Estimated by a model fitted to DFT

Q: What does ML-estimated HSE06 hybrid DFT give for the v<sub>Ga</sub>-Ni<sub>Ga</sub> associate in ZB AsGa (remark: shallow levels aren't counted)?
A: The transition level above valence band (-2/-3) is 0.74 eV.

Q: What does ML-predicted HSE06 hybrid DFT give for the Cl<sub>i</sub>-As<sub>N</sub> associate in w-AlN (remark: shallow levels aren't counted)?
A: The transition level above valence band (+2/+1) is 0.93 eV.

Task: estimate the ML-estimated HSE06 hybrid DFT result for the N<sub>i</sub>-Ta<sub>Zn</sub> associate in wurtzite OZn (remark: shallow levels aren't counted).
Answer: transition level above valence band (+3/+2) 0.13 eV

Q: What does ML-estimated HSE06 hybrid DFT give for In on Zr's site next to a vacancy of O in HfZrO4 (Pc) (an ordered alloy) (remark: shallow levels aren't counted)?
A: The transition level above valence band (-2/-3) is 5.26 eV.

Task: estimate the ML-estimated HSE06 hybrid DFT result for a vacancy of In next to interstitial Cr in zinc-blende InP (F-43m) (remark: shallow levels aren't counted).
Answer: transition level above valence band (0/-1) 0.47 eV

Q: What does ML-HSE06 hybrid DFT give for the v<sub>F</sub>-Cl<sub>F</sub> associate in α-CaF<sub>2</sub> (remark: shallow levels aren't counted)?
A: The transition level above valence band (+1/0) is 7.9 eV.

Q: What does ML-HSE06 hybrid DFT give for the Si<sub>W</sub>-Al<sub>W</sub> associate in 2H-Se<sub>2</sub>W (P6<sub>3</sub>/mmc) (remark: shallow levels aren't counted)?
A: The transition level above valence band (0/-1) is 0.28 eV.

Q: What does ML-predicted HSE06 hybrid DFT give for the Ga<sub>O</sub>-Al<sub>La</sub> associate in A-type La<sub>2</sub>O<sub>3</sub> (remark: shallow levels aren't counted)?
A: The transition level above valence band (+3/+1) is 2.88 eV.

Q: What does estimated HSE06 hybrid DFT give for interstitial Cu next to interstitial H in monoclinic HfO2 (P21/c) (remark: shallow levels aren't counted)?
A: The transition level above valence band (+2/0) is 3.64 eV.

Q: What does ML-estimated HSE06 hybrid DFT give for Mg on Y's site next to P on Y's site in cubic Y2O3 (Ia-3) (remark: shallow levels aren't counted)?
A: The transition level above valence band (+1/-1) is 4 eV.

Task: estimate the estimated HSE06 hybrid DFT result for C on Ga's site next to Y on Ga's site in wurtzite GaN (P63mc) (remark: shallow levels aren't counted).
Answer: transition level above valence band (+1/0) 3.04 eV

Task: estimate the ML-predicted HSE06 hybrid DFT result for the Zr<sub>Al</sub>-S<sub>O</sub> associate in alpha-Al<sub>2</sub>O<sub>3</sub> (R-3c) (remark: shallow levels aren't counted).
Answer: transition level above valence band (0/-1) 7.09 eV

Q: What does estimated HSE06 hybrid DFT give for the complex formed by vanadium in an interstitial position and a substitutional Mo atom in Ge-I (remark: shallow levels aren't counted)?
A: The transition level above valence band (+2/+1) is 0.08 eV.

Task: estimate the estimated HSE06 hybrid DFT result for the O<sub>i</sub>-Ag<sub>Si</sub> associate in beta-N<sub>4</sub>Si<sub>3</sub> (remark: shallow levels aren't counted).
Answer: transition level above valence band (-1/-2) 2.28 eV

Q: What does ML-estimated HSE06 hybrid DFT give for the H<sub>i</sub>-I<sub>O</sub> associate in tetragonal GeO<sub>2</sub> (remark: shallow levels aren't counted)?
A: The transition level above valence band (+2/0) is 3.69 eV.

Task: estimate the ML-estimated HSE06 hybrid DFT result for the H<sub>i</sub>-Cu<sub>i</sub> associate in α-quartz O<sub>2</sub>Si (P3<sub>2</sub>21) (remark: shallow levels aren't counted).
Answer: transition level above valence band (+2/0) 3.42 eV